Surrogate-model predictions

formula, space group, case, theory, remark, result
monoclinic HfO2, -, single N interstitial and N at a site normally held by O side by side, ML-predicted HSE06, shallow levels aren't counted, -2/-4 thermodynamic level (from VBM) 4 eV
α-Al2O3, R-3c, Cl at a site normally held by O and S substituting for O on neighbouring sites, ML-estimated HSE06, shallow levels aren't counted, E(+3/+2) − E_VBM 1.39 eV
germanium, -, K_Ge-Cl_i complex, surrogate HSE06, shallow levels aren't counted, transition level above valence band (+1/0) 0.09 eV
w-AlN, -, Ge on Al's site next to interstitial C, surrogate HSE06, shallow levels aren't counted, transition level above valence band (0/-1) 3.27 eV
h-BN, P63/mmc, Ag on B's site next to Ta on B's site, ML-predicted HSE06, shallow levels aren't counted, "0/-1 level, VBM-referenced 3.68 eV"
diamond cubic Si, Fd-3m, substitutional Ge on the Si site next to a single Cl interstitial, ML-HSE06, shallow levels aren't counted, +1/0 ionization level above the VBM 1.07 eV
"crystalline InGaZnO4, with Ga and Zn ordered in rows", -, substitutional Ti on the In sublattice beside K substituting for Zn, ML-HSE06, shallow levels aren't counted, ε(+1/0) above the valence band maximum 0.49 eV
4H-SiC, -, Cr_i defect directly beside one C atom in place of a host Si atom, ML-HSE06, shallow levels aren't counted, transition level above valence band (+1/0) 2.34 eV